Machine-learning estimates, not calculations

hexagonal Tm (0001)/hexagonal HfB2 (10-11) stack
functional: ML-predicted r²SCAN+rVV10
ideal work of separation: 3.45 J/m^2